Crystal  Space group  System  Theory  Remark  Result
AlB2  P63/mmc  (10-11) surface  ML-DFT-r2SCAN  -  surface formation energy 1.68 J/m^2
NH4ZnPO4·H2O  Pnma  -  ML-r2SCAN+rVV10  -  predicted band gap 4.80 eV
CuTe (copper monotelluride)  Cmcm  (0 1 1)-oriented surface  ML-DFT-r2SCAN  -  E_ads(H) from r2SCAN 0.19 eV
Ca6Al2Sn6GeAs3  Pm  -  ML-DFT-r2SCAN  -  predicted band gap 0.00 eV
Ba21Sn6O26  P1  -  ML-DFT-r2SCAN  -  shear modulus 27.2 GPa
amorphous Si0.5Y0.4B0.1O0.77N0.65  -  -  ML-r2SCAN+rVV10  a learned potential made the glass  density ρ 3.86 g/cc
Rb2SiPoS2  Cmcm  -  ML-DFT-HSE06  -  predicted band gap 2.22 eV
Zr3Cu4Si3PRh  Cmmm  -  ML-DFT-r2SCAN  -  predicted band gap 0.00 eV